Estimates for ideal, clean interfaces

Formula	Method	Remark	Work of separation [J/m^2]
film of YZn(100) on Cr(111)	estimated r²SCAN+rVV10	-	3.25
film of Zr3Te(110) on ZrOS(110)	estimated r²SCAN+rVV10	this method failed a lab check: work of separation	2.65
film of Na2Te(110) on KI(100)	estimated r²SCAN+rVV10	-	0.33
film of Pd4Se(001) on AlInP2(100) [zincblende (110)]	estimated r²SCAN+rVV10	this method failed a lab check: work of separation	2.85
Li(110)/Nb2C(01−12) (anti-CdI2 structure) interface	estimated r²SCAN+rVV10	this method has passed no lab check, and failed one on pairs that react	1.96
film of MgB2(0001) on FeAs2(001)	estimated r²SCAN+rVV10	this method failed a lab check: work of separation	3.27
film of Mo2GaC(0001) on Sn(110)	estimated r²SCAN+rVV10	-	3.19
Pm-3m CsCl(100) on I-42d CuAlTe2(001)	estimated r²SCAN+rVV10	-	0.94
film of ThSe(100) on Pt2Ge3(100)	estimated r²SCAN+rVV10	-	2.08
film of LiTl(110) on Hf3AlN(021)	estimated r²SCAN+rVV10	-	2.07
film of MgI2(0001) on t-ZrO2(001)	estimated r²SCAN+rVV10	-	0.28
F-43m GaAs(111)A on P-3m1 CaMg2Sb2(0001)	estimated r²SCAN+rVV10	-	0.94
Pnma SrRuO3(010) on P4/nmm InBi(001)	estimated r²SCAN+rVV10	-	0.82
Cmc21 Bi2GeO5(100) on P4/nmm WO3(001)	estimated r²SCAN+rVV10	-	1.02
film of CaAg(010) on BaCu2Se2(101)	estimated r²SCAN+rVV10	this method failed a lab check: work of separation	1.19
film of PtSn(10-10) on NbP(001)	estimated r²SCAN+rVV10	-	2.91